Estimates, from a fitted model

Table. ML-estimated volume per atom [Å³].
YCaB5O10 = 9.9
TlMgN3O6 = 13.3
Li4Zr5O12 = 11.5
NaLiMnSi3O8 = 11.7
AgC4O4Cl2 = 15.9
Ba6CdGe2Se11 = 30
CdAs2H12Au4C4Cl4 = 15.2
K6Fe24CuO26Cl (Pm-3m) = 12.7